# Neural-network predictions

We ran ML-DFT (r2SCAN) on Ba6La10Zn9Co2Sb3 (space group No. 25) and found that its Poisson ratio is 0.28.
We ran ML-DFT (r2SCAN) on CaYAuTe3 (space group P21/m) and found that its hole mass (along c) is 0.7 m_e.